Estimated by a model fitted to DFT

[ML-predicted HSE06] m-HfO2, Ag_Hf–Sn_Hf complex: E_bind for Ag_Hf⁻³ + Sn_Hf⁻² -> (Ag_Hf-Sn_Hf)⁻⁵ (> 0 is attractive) = -0.81 eV